Within ML-DFT-r2SCAN, CuIr₂O₅ in Cmmm is found to have a volume of 10.9 Å³/atom. Sr₂Ni₂Ir in C2/c was studied in ML-DFT-r2SCAN, where its volume equals 21.2 Å³/atom. Cs₂SrCeHf₂Si₃O₁₄ in P3 was studied in ML-DFT-r2SCAN, where its volume equals 16.3 Å³/atom. Within ML-HSE06+D3, Sr₉Sn₂GeO₁₂ in Pa3̄ is found to have a volume of 17.3 Å³/atom. Within ML-DFT-r2SCAN, SbScNi in Ima2 is found to have a volume of 18.6 Å³/atom. Within ML-DFT-r2SCAN, SrSc₂ZrN₄ in R3̄m is found to have a volume of 13.0 Å³/atom. Within ML-r2SCAN+rVV10, C₈H₆N₆Se₅ in P1̄ is found to have a volume of 14.0 Å³/atom. RuCoAs₂ in Pmc2₁ was studied in ML-DFT-HSE06, where its volume equals 14.1 Å³/atom.